At the ML-r²SCAN level, trigonal IrFe2 (P-3m1) shows a plasma frequency of 5.64 eV.
At the ML-PBEsol level, the (100) surface plane of monoclinic LiCa6Ni5P6 (P2/m) shows a surface energy of 0.98 J/m2.
At the ML-r²SCAN level, orthorhombic Au2Ga (Pnma) shows a shear modulus of 20.3 GPa.
At the ML model of a learned potential level, melt-quenched amorphous Ga–Ge–Si (30 at.% Ga, 55 at.% Ge and 15 at.% Si) shows a density of 4.68 g/cm³.
At the ML-r²SCAN+U level, monoclinic Ni2In2O5 (P2/c) shows a hole mass of 3.7 m_e.
According to ML-r²SCAN, PbSn on an a-HfO2 substrate, with 7 interfacial O atoms per nm² (remark: a learned potential made the glass; this method failed a lab check) has an effective work function of 4.82 eV.
According to ML-r²SCAN with HSE06 band edges, interstitial H in AgAuO2 (P21/c) (remark: further charges may be stable) has a transition level above valence band (+1/0) of 1.74 eV.
According to ML-r²SCAN, FeNi on amorphous ZrO2 (remark: a learned potential made the glass; this method failed a lab check) has an effective work function of 4.34 eV.
At the ML-r²SCAN+U level, Ca4BeO5 (Pmmn) shows a formation energy of -3.12 eV/atom.
At the ML-r²SCAN+rVV10 with HSE06 band edges level, Si3N4(10-10) [P31c] on top of ZnFe2O4(100) [Fd-3m] shows a valence offset (film less substrate) of 0.54 eV.
At the ML-r²SCAN+rVV10 with HSE06 band edges level, KMgF3(100) [Pm-3m] on top of Ga2O3(100) [C2/m] shows a valence offset (film less substrate) of -2.22 eV.
At the ML-r²SCAN level, crystalline NbTiN2 on an a-SiO2 substrate (remark: a learned potential made the glass; this method failed a lab check) shows an effective work function of 3.53 eV.
According to ML-r²SCAN, HfMo2Al2 (P4/mbm) has a bulk modulus of 176 GPa.
According to ML-r²SCAN, the (112) surface of Hf17ScZnC8N11 (Cm) has a surface energy of 1.73 J/m2.
According to ML-r²SCAN with HSE06 band edges, Fe on Sr's site in Sr3WO6 (P21/c) (remark: further charges may be stable) has a transition level above valence band (+1/0) of 2.77 eV.
According to ML-HSE06 + spin-orbit coupling, the GaAs1−xSbx (x = 0.875)/In0.5Al0.5P0.3125Sb0.6875 heterojunction, strained to InP (001) (remark: this method failed a lab check) has an electron barrier from the first layer into the second of 0.08 eV.
According to ML-HSE06 with spin-orbit coupling where it matters, over all directions, monoclinic Ge4Sb2O11 (C2/c) has an electron effective mass of 1.18 m_e.
At the ML-HSE06 + spin-orbit coupling level, the AlxGa1−xN (x = 0.625)/ZnO heterojunction, strained to Mg0.125Zn0.875O (0001) (remark: this method failed a lab check) shows an electron barrier from the first layer into the second of -1.05 eV.
According to ML-r²SCAN+rVV10 with HSE06 band edges, 1L-ZrS2 supported on Ta2Se (remark: this method failed a lab check) has an electron barrier of 0.26 eV.
At the ML-r²SCAN level, rhombohedral KZn2(BO3)I2 (R32) shows an electron effective mass of 0.41 m_e.
At the ML-r²SCAN level, La4ScCu (P21/m) shows a formation energy of 0.00 eV/atom.
At the ML-r²SCAN+rVV10 level, melt-quenched amorphous B–C–N (23 at.% B, 49 at.% C and 28 at.% N, 3.587 g/cc) (remark: a learned potential made the glass) shows a Young's modulus of 713 GPa.
At the ML-r²SCAN level, CdGa2Se3 (P21) (at 300 K) shows an isotopically pure lattice thermal conductivity of 3.14 W/(m K).
At the ML-r²SCAN+rVV10 level, 1L-BiOCl supported on Cd(0001) shows a unrelaxed work of separation of 0.31 J/m².
According to an ML model of a learned potential, melt-quenched amorphous Ga–Y–Ge–S (13 at.% Ga, 6 at.% Y, 45 at.% Ge and 36 at.% S) has a density of 4.12 g/cm³.
According to ML-r²SCAN, the (010) surface plane of monoclinic ZnTiNb2O8 (Cm) has a surface energy of 1.03 J/m2.
According to ML-r²SCAN, orthorhombic Sc3Ni3BiB4 (Immm) has a resistivity at 300 K of 37.1 μΩ cm.
At the ML-r²SCAN+rVV10 with HSE06 band edges level, the Sc(0001)/CaF2(110) interface shows an electron barrier of 2.20 eV.
According to ML-r²SCAN+rVV10, the (101) surface plane of orthorhombic Cs2SnSb2 (Ibam) has a surface energy of 0.25 J/m2.
According to ML-HSE06 + spin-orbit coupling, the In0.75Al0.25As0.375Sb0.625/GaSb heterojunction, strained to In0.25Al0.75Sb (110) (remark: this method failed a lab check) has an electron barrier from the first layer into the second of 0.07 eV.
At the ML-r²SCAN and HSE06 level, NaCu(BrO3)3 (P-1) shows an electronic permittivity of 2.99.
According to ML-r²SCAN, triclinic MnTi3O7 (P-1) has a formation energy of -3.07 eV/atom.